# Predictions of a model fitted to DFT for possibly hypothetical materials

Formula, Symmetry, Method, Result
P63mc AlN(0001)A on Fd-3m Ge(100), -, ML-r2SCAN+rVV10 with HSE06 band edges, valence offset (film less substrate) -2.92 eV
Ti3Au, Cmcm, ML-r2SCAN meta-GGA, resistivity at 300 K 66 μΩ cm
Hf8Sc3GeN10, P2/m, ML-r2SCAN meta-GGA, shear modulus 150 GPa
MgAg9Bi7O20, Cm, ML-HSE06 hybrid DFT, predicted band gap 0.57 eV